Estimates for ideal, clean interfaces

| crystal | method | remark | work of separation [J/m^2] |
|---|---|---|---|
| hexagonal NiSb(0001)/tetragonal LaOF(101) stack | surrogate r²SCAN+rVV10 | this method failed a lab check: work of separation | 1.7 |
| cubic LuS(100)/rhombohedral TlSbTe<sub>2</sub>(11-20) stack | surrogate r²SCAN+rVV10 | this method failed a lab check: work of separation | 1 |